compound; space group; method; result
Gd2Al; Pnma; ML-r2SCAN; Drude plasma energy ħΩ_p 2.18 eV
CuFePu2Ho4O14; P-1; ML-r2SCAN; electron effective mass 5.2 m0